Machine-learning estimates, not calculations

4H-SiC, nearest-neighbour pair of As on the Si sublattice and the Mg_Si substitutional defect by ML-predicted HSE06 (remark: shallow levels aren't counted) => E(+1/0) − E_VBM 0.31 eV
monoclinic HfO2, C_Hf-Si_Hf complex by surrogate HSE06 => fixed-charge binding energy (q = -3) 0.95 eV